Neither calculated nor measured, every value below is a machine-learned model's estimate of what the named method would find. Some random noise has been added.

Applied to N at an interstitial site sitting between the AuGa (relaxed from COD 9008926) film and the Ge(110) surface (remark: an idealized interface), ML-r²SCAN gives the segregation energy per dopant atom as about -2.65 eV.
Within ML-r²SCAN, the segregation energy (dopant energy at the best interface site minus that inside the semiconductor) for an interface between Cd and Ge(001) containing substitutional N (remark: an idealized interface) comes to -1.33 eV.
The table lists the ML-r²SCAN minimum segregation energy (interface minus semiconductor interior, at the most favourable site) for the Ga-on-Ge substitution at the interface of Ge(111) with an overlayer of Mo3Si (remark: an idealized interface) as -0.6 eV.
The bulk-to-interface transfer energy (dopant energy at the best interface site minus that in the semiconductor) obtained with ML-r²SCAN for an interstitial Co atom at the interface of Al on Si(110) (remark: an idealized interface) is -2.42 eV.
In the ML-r²SCAN description of H at an interstitial site located at the Si(110)/Ca5Ge3 boundary (remark: an idealized interface), the best-site segregation energy is -1.37 eV.
For a system consisting of substitutional P sitting between the Lu3Si5 (AlB2 type with ordered vacancies) film and the Si(111) surface (remark: an idealized interface), the ML-r²SCAN interfacial segregation energy (energy at the preferred interface site, taking the semiconductor interior as zero) is about -1.0 eV.
Modelling a single Al atom replacing Si where HfOs meets Si(110) (remark: an idealized interface) with ML-r²SCAN, one finds that the interfacial segregation energy is -1.18 eV.
The interface segregation energy (referenced to the dopant inside the semiconductor, negative if the best interface site attracts it) obtained with ML-r²SCAN for one S atom in an interstitial position at the plane of contact between a-HfTiO4 and Si(001) (remark: an idealized interface; a learned potential made the glass) is -1.9 eV.
The ML-r²SCAN prediction for the dopant segregation energy (positive if the dopant prefers the semiconductor interior to every interface site) of interstitial Zr at the Er/Si(001) interface (remark: an idealized interface) is -1.3 eV.
System: an interstitial Nb atom at the interface of Si(001) with an overlayer of Er5Si3 (remark: an idealized interface); functional: ML-r²SCAN; segregation energy: -1.98 eV.
This section concerns the Fe_i defect at the interface between HfGa3 and Si(110) (remark: an idealized interface), whose segregation energy in ML-r²SCAN is -2.1 eV.
The ML-r²SCAN number for the segregation energy (negative when the best interface site is more stable than a site inside the semiconductor) of the Mo_i defect where NbCr2 meets Si(001) (remark: an idealized interface) is -3.4 eV.
